Estimates, from a fitted model

For each compound: ML-estimated energy of formation [eV per atom]; ML-estimated Young's modulus [GPa]; ML-estimated total thermal conductivity [W/(cm K)]
Co-Pd compound Co₅Pd is -0.01 210 0.92
CaFe₃SBr₃O₇ is -1.73 50 0.0306
AgZrF₅ (silver zirconium fluoride) is -3.17 39 0.0086
Li₂Cr₂Ge₂SeO₁₀ is -1.99 140 0.0304
Na(LiTe)₂ is -1.01 27 0.0125
Na₉O₂ (sodium oxide) is -0.67 13 0.88
NaBrO₂F₂ is -1.10 30 0.0105
Cu₀.₂₃₂₈Li₀.₇₃₇₂Sb₂ (copper lithium antimonide) is -0.26 56 0.0223